## Te₃₂.₈Pb₇.₂O₃₄.₂N₂₅.₈ glass
ML-r²SCAN+rVV10 results
remark: a learned potential made the glass
Young's modulus of elasticity: 36.9 GPa

## amorphous Ge11Ga14Se75
ML-r²SCAN+rVV10 results
remark: a learned potential made the glass
mass density ρm: 4.37 g/cc

## zinc-gallium-tellurium-selenium glass (30 at.% Zn, 18 at.% Ga, 14 at.% Te and 38 at.% Se)
ML-r²SCAN+rVV10 results
remark: a learned potential made the glass
Young's modulus of elasticity: 39.8 GPa

## Ta-Te-Zr-Si-O glass (cation ratio Ta:Te:Zr:Si = 57:22:17:4)
ML-r²SCAN with HSE06's shift results
remark: a learned potential made the glass; this method failed a lab check
predicted E_Tauc: 4.35 eV

## Fe₃Tl₂AlK₆O₁₆ (P1̄, triclinic)
ML-DFT-HSE06 results
high-frequency relative permittivity: 3.41

## amorphous Zr72Hf16Mg6Ta6 oxide
ML-DFT-r2SCAN results
remark: a learned potential made the glass
dielectric constant κ (static): 22.7

## Rh₃Sn₆Ga₄ZnMg₁₈ (F4̄3m, cubic)
ML-DFT-r2SCAN results
E_f: -0.28 eV per atom

## LaYIrO6 (P-31c), (11-20) surface
ML-DFT-r2SCAN results
valence band maximum below the vacuum level: 5.53 eV

## ZnAg₂GeS₄ (I4̄2m, tetragonal)
ML-DFT-r2SCAN results
mean linear CTE at room temperature: 7.5 ppm/°C

## Ga₄Ge₃ (R3̄m, rhombohedral)
ML-DFT-r2SCAN results
predicted VBM–CBM gap: 0.00 eV

## Ni₂TiZr (P2₁/m, monoclinic)
ML-DFT-r2SCAN results
plasma energy: 3.01 eV

## MnBi₁₅Cr₁₆O₄₈ (P1, triclinic)
ML-DFT-HSE06 results
predicted VBM–CBM gap: 2.30 eV

## Ti4In2C3 (P63/mmc)
ML-DFT-r2SCAN results
compression modulus: 144 GPa

## Ni₁₄MgCa₃ (R3m, rhombohedral)
ML-DFT-r2SCAN results
predicted VBM–CBM gap: 0.00 eV

## TiRb₂F₆ (P3̄m1, trigonal)
ML-DFT-r2SCAN results
remark: without LO-TO splitting
maximum zone-center phonon frequency (no LO-TO splitting): 609 1/cm

## Ga₂Te₃ (Cc, monoclinic), calculated at 300 K
ML-r²SCAN+rVV10 results
kL (no isotope scattering): 3.3 W m-1 K-1